Values estimated by a neural network for known or invented materials

Pd2ZnAl (space group P4/mmm)
functional: ML-r²SCAN
transverse sound speed: 2.15 km/s

Ta-Ir-Co compound Ta2Ir3Co (space group Cmmm, #65)
functional: ML-r²SCAN
transverse sound speed: 2.64 km/s

Ni-Ga-Mg compound Ni2Ga2Mg (space group P-3m1, #164)
functional: ML-r²SCAN
transverse sound speed: 3.10 km/s

Ba-Rh-Zn compound Ba2Rh2Zn3 (space group C2/m, #12)
functional: ML-r²SCAN
transverse sound speed: 1.76 km/s